O6PdSnSr3 (space group Fd-3)
functional: ML-DFT-r2SCAN
effective mass of electrons: 7.3 mₑ

Ba2MnWO6 (space group Fm-3m)
functional: ML-r2SCAN+U
effective mass of electrons: 1.83 mₑ

Pb2H2AgClN2S2 (space group P212121)
functional: ML-r2SCAN+rVV10
effective mass of electrons: 0.72 mₑ

BeNd2O4 (space group Pna21)
functional: ML-r2SCAN, without spin-orbit coupling, over all directions
effective mass of electrons: 1.47 mₑ

RbNH2SO3 (space group Pbca)
functional: ML-DFT-r2SCAN
effective mass of electrons: 0.52 mₑ

Na4NiO6Te (space group P-1)
functional: ML-r2SCAN+U+rVV10
effective mass of electrons: 0.44 mₑ

H27La2Mg3Sr6Y (space group P-3m1)
functional: ML-DFT-r2SCAN
effective mass of electrons: 1.02 mₑ

C20H36BrCuN4 (space group I-4m2)
functional: ML-r2SCAN+rVV10
effective mass of electrons: 3.7 mₑ

O26V9 (space group P2/c)
functional: ML-r2SCAN+U
effective mass of electrons: 6.8 mₑ

NbO6Ra2W (space group Fm-3m)
functional: ML-r2SCAN+U
effective mass of electrons: 0.72 mₑ

SrTiV2O8 (space group P-3)
functional: ML-DFT-r2SCAN
effective mass of electrons: 1.88 mₑ

AsCaO6Ta (space group P312)
functional: ML-DFT-r2SCAN
effective mass of electrons: 0.74 mₑ